Machine-learning estimates for real and hypothetical materials

Q: What does an ML model of a dielectric-dependent hybrid+SOC give for BaTi0.5Ge0.5O3/AgTa0.25Nb0.75O3 on K0.5Na0.5NbO3(001) (remark: this method failed a lab check)?
A: The electron barrier from the first layer into the second is -1.35 eV.

Task: estimate the ML model of a dielectric-dependent hybrid+SOC result for the interface of β-Ga2O3 with β-Ga0.5Al1.5O3, pseudomorphic on β-Al0.5Ga1.5O3(001) (remark: this method failed a lab check).
Answer: electron barrier from the first layer into the second 1.32 eV

Task: estimate the ML model of a dielectric-dependent hybrid+SOC result for LaAl0.25Sc0.75O3/KNbO3 on SrTiO3(001) (remark: this method failed a lab check).
Answer: electron barrier from the first layer into the second -3.48 eV

Task: estimate the ML model of a dielectric-dependent hybrid+SOC result for the interface of KNb0.5Ta0.5O3 with PbTi0.75Sn0.25O3, pseudomorphic on K0.5Ag0.5TaO3(001) (remark: this method failed a lab check).
Answer: electron barrier from the first layer into the second 0.20 eV

Q: What does an ML model of a dielectric-dependent hybrid+SOC give for the interface of KNb0.5Ta0.5O3 with Bi0.5La0.5AlO3, pseudomorphic on PbHfO3(001) (remark: this method failed a lab check)?
A: The electron barrier from the first layer into the second is 0.86 eV.

Task: estimate the ML model of a dielectric-dependent hybrid+SOC result for the interface of LaScO3 with PbZrO3, pseudomorphic on CaZr0.75Ti0.25O3(001) (remark: this method failed a lab check).
Answer: electron barrier from the first layer into the second -2.12 eV

Q: What does an ML model of a dielectric-dependent hybrid+SOC give for the interface of β-Al0.75In0.5Ga0.75O3 with β-Al1.5In0.25Ga0.25O3, pseudomorphic on β-Al0.75Ga1.25O3(−201) (remark: this method failed a lab check)?
A: The electron barrier from the first layer into the second is 0.87 eV.

Task: estimate the ML model of a dielectric-dependent hybrid+SOC result for β-Al0.75Ga1.25O3/β-AlIn0.5Ga0.5O3 on β-In0.25Ga1.75O3(010) (remark: this method failed a lab check).
Answer: electron barrier from the first layer into the second -0.61 eV

Q: What does an ML model of a dielectric-dependent hybrid+SOC give for the interface of β-Ga1.25Al0.75O3 with β-AlGaO3, pseudomorphic on β-Al0.5In0.25Ga1.25O3(001) (remark: this method failed a lab check)?
A: The electron barrier from the first layer into the second is 0.26 eV.

Q: What does an ML model of a dielectric-dependent hybrid+SOC give for the interface of La0.5Y0.5Al0.25Sc0.75O3 with CaZrO3, pseudomorphic on KTaO3(001) (remark: this method failed a lab check)?
A: The electron barrier from the first layer into the second is -0.72 eV.

Q: What does an ML model of a dielectric-dependent hybrid+SOC give for the interface of Pb0.5Sr0.5GeO3 with LaInO3, pseudomorphic on NdGaO3(001) (remark: this method failed a lab check)?
A: The electron barrier from the first layer into the second is 3.07 eV.

Task: estimate the ML model of a dielectric-dependent hybrid+SOC result for the interface of LaGaO3 with K0.5Ag0.5Nb0.5Sb0.5O3, pseudomorphic on SrZrO3(001) (remark: this method failed a lab check).
Answer: electron barrier from the first layer into the second -1.28 eV

Q: What does an ML model of a dielectric-dependent hybrid+SOC give for the interface of Sr0.5Pb0.5Zr0.25Sn0.75O3 with BiScO3, pseudomorphic on LaInO3(001) (remark: this method failed a lab check)?
A: The electron barrier from the first layer into the second is -0.67 eV.

Task: estimate the ML model of a dielectric-dependent hybrid+SOC result for the interface of KNbO3 with SrSn0.5Hf0.5O3, pseudomorphic on BaSnO3(001) (remark: this method failed a lab check).
Answer: electron barrier from the first layer into the second 3.15 eV

Q: What does an ML model of a dielectric-dependent hybrid+SOC give for the interface of BaSn0.5Hf0.5O3 with Sr0.5Pb0.5Zr0.25Hf0.75O3, pseudomorphic on LaAl0.75Sc0.25O3(001) (remark: this method failed a lab check)?
A: The electron barrier from the first layer into the second is -1.44 eV.

Task: estimate the ML model of a dielectric-dependent hybrid+SOC result for the interface of LaLuO3 with NaNbO3, pseudomorphic on BaSn0.5Ti0.5O3(001) (remark: this method failed a lab check).
Answer: electron barrier from the first layer into the second -3.74 eV

Q: What does an ML model of a dielectric-dependent hybrid+SOC give for the interface of Ag0.5K0.5NbO3 with La0.5Y0.5Al0.5Sc0.5O3, pseudomorphic on NdScO3(001) (remark: this method failed a lab check)?
A: The electron barrier from the first layer into the second is 3.26 eV.

Task: estimate the ML model of a dielectric-dependent hybrid+SOC result for the interface of KTaO3 with AgNb0.5Ta0.5O3, pseudomorphic on KTa0.5Nb0.5O3(001) (remark: this method failed a lab check).
Answer: electron barrier from the first layer into the second -0.31 eV

Q: What does an ML model of a dielectric-dependent hybrid+SOC give for the interface of YLuO3 with KNbO3, pseudomorphic on YScO3(001) (remark: this method failed a lab check)?
A: The electron barrier from the first layer into the second is -3.77 eV.

Q: What does an ML model of a dielectric-dependent hybrid+SOC give for Ba0.5Ca0.5Hf0.25Sn0.75O3/Ba0.5Pb0.5HfO3 on SrTiO3(001) (remark: this method failed a lab check)?
A: The electron barrier from the first layer into the second is -0.31 eV.

Q: What does an ML model of a dielectric-dependent hybrid+SOC give for the interface of β-AlGaO3 with β-Ga2O3, pseudomorphic on β-Al0.75Ga1.25O3(010) (remark: this method failed a lab check)?
A: The electron barrier from the first layer into the second is -1.14 eV.

Q: What does an ML model of a dielectric-dependent hybrid+SOC give for the interface of β-Al0.25In0.5Ga1.25O3 with β-AlGaO3, pseudomorphic on β-Ga2O3(001) (remark: this method failed a lab check)?
A: The electron barrier from the first layer into the second is 1.09 eV.

Q: What does an ML model of a dielectric-dependent hybrid+SOC give for β-In0.25Ga1.75O3/β-Al1.5In0.5O3 on β-Al0.5In0.25Ga1.25O3(001) (remark: this method failed a lab check)?
A: The electron barrier from the first layer into the second is 0.95 eV.

Q: What does an ML model of a dielectric-dependent hybrid+SOC give for BiSc0.75In0.25O3/Sr0.5Pb0.5HfO3 on PrScO3(001) (remark: this method failed a lab check)?
A: The electron barrier from the first layer into the second is 0.62 eV.